Machine-learning estimates, not calculations

{"compound": "4H-SiC", "system": "Au_Si substitution next to F in place of one C atom", "method": "ML-HSE06", "remark": "shallow levels aren't counted", "transition level above valence band (+2/+1) [eV]": 0.65}
{"compound": "monoclinic HfO2", "space_group": "P21/c", "system": "Nb on Hf's site next to W on Hf's site", "method": "estimated HSE06", "complex binding energy for total charge -2 [eV]": -0.12}
{"compound": "tetragonal ZrO2", "system": "interstitial Ni atoms [0]", "method": "ML-r2SCAN", "migration barrier [eV]": 1.38}